Neural-network predictions for known or invented materials (not simulated directly).

With ML-r2SCAN meta-GGA, we obtain for β-mercury tetraborate (temperature: 300 K) an isotopically pure lattice thermal conductivity of 7 W/(m K).

With ML-r2SCAN meta-GGA, we obtain for Mn3BaS4 (Cmc21) (remark: without LO-TO splitting) a highest zone-center phonon of 341 cm⁻¹.

Calculations on Bi4Gd2O9 (I4/m) with ML-r2SCAN meta-GGA yield a hole mass of 2.2 m_e.

With ML-r2SCAN meta-GGA, we obtain for Ag4Ga4Sn3Ge (P-43m) a formation energy of 0.1 eV per atom.

With ML-r2SCAN meta-GGA, we obtain for Ni3ZnGe (C2/c) a formation energy of -0.2 eV per atom.

With ML-r²SCAN+rVV10, we obtain for a-W41S32Se27 (remark: a learned potential made the glass) a formation energy of -0.4 eV/atom.

With ML-r²SCAN+rVV10, we obtain for the neutral V_{Se} defect in RbNd5Se4 (Immm) (Se-rich) a formation energy of 4.7 eV.

With ML-r2SCAN meta-GGA, we obtain for Ir4Ta3Ti (P4/mmm) a formation energy of -0.7 eV per atom.

With ML-r2SCAN meta-GGA, we obtain for amorphous SiO2/HfO2 with an oxide layer of 75% V and 25% Rb (remark: a learned potential made the glass; this method failed a lab check; the HfO2 is largely crystalline) a threshold shift of -0.89 V.

Calculations on amorphous 49.3Nb2O5-50.7TiO2 (mol%) with ML-r²SCAN+rVV10 (remark: a learned potential made the glass) yield a density of 4.2 g/cm³.

With ML-r2SCAN meta-GGA, we obtain for RuY on amorphous ZrO2 with 2 O/nm² between them (remark: a learned potential made the glass) a unrelaxed work of separation of 4.0 J/m².

With ML-HSE06 hybrid DFT, we obtain for Ag2YEr4Na3O10 (P-3m1) (remark: 4f levels left out) an estimated band gap of 4.1 eV.

With ML-r2SCAN meta-GGA, we obtain for Sn4Rh3NiCa2 (P-4m2) a plasma frequency of 4.0 eV.

Calculations on La6S5 (C2/m) with ML-HSE06 hybrid DFT yield an estimated band gap of 0.0 eV.

Calculations on amorphous Au64Ta23Si13 oxide with ML-r²SCAN+rVV10 (remark: a learned potential made the glass) yield a Young's modulus of 60 GPa.

Calculations on 1L-TiS3 in contact with Ca2N with ML-r²SCAN+rVV10 with HSE06 band edges (remark: this method failed a lab check) yield an electron barrier of 0.1 eV.

Calculations on Tc3AlCu3YO12 (Pnn2) (temperature: 300 K) with ML-r²SCAN+U+rVV10 yield an isotopically pure lattice thermal conductivity of 3 W/(m K).

Calculations on Ni2Y5Te (I4/mcm) with ML-r2SCAN meta-GGA yield a bulk modulus of 62 GPa.

Calculations on AgIn3Mg2Po4Te5 (I-42m) with ML-r²SCAN+rVV10 yield a hole mass of 0.6 m_e.

Calculations on the (30-31) surface of Ba3Pt2Sb (P-62m) with ML-r²SCAN+rVV10 yield a work function of 2.6 eV.

With ML-r2SCAN meta-GGA, we obtain for the Zn2Mg3TeS2O2(102) surface (I-42d) an ionization energy of 5.5 eV.

With ML-r2SCAN meta-GGA, we obtain for CaSnS3O12 (R3) (remark: without LO-TO splitting) a highest zone-center phonon of 1333 cm⁻¹.

With ML-r2SCAN meta-GGA, we obtain for the ZnRbN(101) surface (I4/mmm) (from the bulk band edges) an ionization energy of 1.9 eV.

With ML-r2SCAN meta-GGA, we obtain for BiHg2Na3B24O9 (Pmn21) a formation energy of -1.1 eV per atom.